Properties predicted by machine learning for known or invented materials (not first-principles results)

We ran ML-DFT-r2SCAN on orthorhombic Sr2PdAuIn4 (Amm2, #38) and found that its states at Fermi level is 0.387 per eV per atom.
When monoclinic K2AcNpSe4 (P2/m, #10) is calculated with ML-r2SCAN+rVV10 shifted to the HSE06 gap, the estimated onset above band gap is 0.150 eV.
We ran ML-DFT-r2SCAN on orthorhombic BaAuP (Pbam, #55) and found that its absorption of a small sphere in water (400 to 700 nm) is 10.7 μm²/μm³.
We ran ML-DFT-r2SCAN on orthorhombic Ba2SrAl4O9 (P212121, #19) and found that its electron polaron binding is 146 meV.